Output of a DFT surrogate for materials that may not exist.

[ML-r2SCAN with spin–orbit coupling] cubic CsNiHF6 [Fm-3m]: r2SCAN gap with the coupling = 1.59 eV
[ML-r2SCAN with spin–orbit coupling] K2HfTe3 [Cmcm]: r2SCAN gap with the coupling = 0.79 eV
[ML-r2SCAN with spin–orbit coupling] triclinic C13H15NO4 [P-1]: r2SCAN gap with the coupling = 2.70 eV
[ML-r2SCAN with spin–orbit coupling] rhombohedral KPaBr6 [R-3m]: r2SCAN gap with the coupling = 1.85 eV
[ML-r2SCAN with spin–orbit coupling] orthorhombic Sr3SnSe4 [Pmm2]: r2SCAN gap with the coupling = 0.78 eV
[ML-r2SCAN with spin–orbit coupling] Ag2InAsS4 [Pmn21]: r2SCAN gap with the coupling = 1.19 eV
[ML-r2SCAN with spin–orbit coupling] monoclinic Sc2HfGe7Te12 [C2/m]: r2SCAN gap with the coupling = 0.47 eV
[ML-r2SCAN with spin–orbit coupling] orthorhombic Rb2TiAs2 [Ibam]: r2SCAN gap with the coupling = 0.60 eV
[ML-r2SCAN with spin–orbit coupling] rhombohedral Sr3WO6 [R-3]: r2SCAN gap with the coupling = 3.62 eV
[ML-r2SCAN with spin–orbit coupling] tetragonal Zr2CoIrSb2 [I-42d]: r2SCAN gap with the coupling = 1.21 eV
[ML-r2SCAN with spin–orbit coupling] triclinic N16H18RuS2 [P-1]: r2SCAN gap with the coupling = 2.17 eV
[ML-r2SCAN with spin–orbit coupling] hexagonal ZnCdTeSe2O5 [P6_3mc]: r2SCAN gap with the coupling = 3.11 eV
[ML-r2SCAN with spin–orbit coupling] orthorhombic Na2LiAlF6 [Imm2]: r2SCAN gap with the coupling = 8.22 eV
[ML-r2SCAN with spin–orbit coupling] monoclinic KCdCl3 [C2/m]: r2SCAN gap with the coupling = 4.36 eV
[ML-r2SCAN with spin–orbit coupling] triclinic Fr2As3P3S16 [P1]: r2SCAN gap with the coupling = 2.27 eV
[ML-r2SCAN with spin–orbit coupling] rhombohedral Cs4CaBr6 [R-3c]: r2SCAN gap with the coupling = 4.91 eV
[ML-r2SCAN with spin–orbit coupling] monoclinic NaFeS4O14 [P2_1/c]: r2SCAN gap with the coupling = 2.16 eV
[ML-r2SCAN with spin–orbit coupling] tetragonal NaCuHgSiTe4 [I-4]: r2SCAN gap with the coupling = 0.44 eV
[ML-r2SCAN with spin–orbit coupling] chalcopyrite AgAlTe2: r2SCAN gap with the coupling = 1.58 eV
[ML-r2SCAN with spin–orbit coupling] triclinic C16H13ClN2O4S [P-1]: r2SCAN gap with the coupling = 2.37 eV
[ML-r2SCAN with spin–orbit coupling] Bi3AsSe6 [Cmc21]: r2SCAN gap with the coupling = 0.59 eV
[ML-r2SCAN with spin–orbit coupling] orthorhombic Rb2KVSe3S [Pnma]: r2SCAN gap with the coupling = 1.49 eV
[ML-r2SCAN with spin–orbit coupling] Rb6HgS4 [P63mc]: r2SCAN gap with the coupling = 1.93 eV
[ML-r2SCAN with spin–orbit coupling] orthorhombic Ta3As4N3O9 [P2_12_12_1]: r2SCAN gap with the coupling = 2.33 eV
[ML-r2SCAN with spin–orbit coupling] tetragonal Li2BiBZn4 [I-4]: r2SCAN gap with the coupling = 0.26 eV
[ML-r2SCAN with spin–orbit coupling] C18H15FAs2O2 [P-1]: r2SCAN gap with the coupling = 3.61 eV
[ML-r2SCAN with spin–orbit coupling] monoclinic HgNp(PO4)2 [C2/m]: r2SCAN gap with the coupling = 1.74 eV
[ML-r2SCAN with spin–orbit coupling] cubic Cs4SrCd3F12 [Im-3m]: r2SCAN gap with the coupling = 4.67 eV
[ML-r2SCAN with spin–orbit coupling] KLuGeSe3 [P21/m]: r2SCAN gap with the coupling = 1.22 eV
[ML-r2SCAN with spin–orbit coupling] tetragonal BaFeAlSe4 [P4/nbm]: r2SCAN gap with the coupling = 1.23 eV
[ML-r2SCAN with spin–orbit coupling] triclinic C17H15NO [P-1]: r2SCAN gap with the coupling = 2.83 eV
[ML-r2SCAN with spin–orbit coupling] monoclinic C5H3SiIN3O [P2_1/c]: r2SCAN gap with the coupling = 1.95 eV